Machine-learning estimates, not calculations

* rock-salt MgO, Ge(i) in charge state +4: ML-estimated r2SCAN diffusion barrier 2.68 eV
* 4H-SiC, nearest-neighbor pair of a N interstitial and an Y_Si substitution: ML-predicted HSE06 charge-neutral pair binding energy 1.5 eV
* ZrSiO4 (space group I41/amd), Nb migration by the interstitial mechanism, zircon-type, charge +5: ML-HSE06 diffusion barrier 1.14 eV
* HfO2, Pd in interstitial configuration with charge 0, polar orthorhombic: surrogate HSE06 long-range migration barrier 1.2 eV